Surrogate-model predictions

F on Si moving with a neighbouring V_Si [0] in SiC (4H) was studied in ML-HSE06, where its activation energy for migration equals 5.86 eV.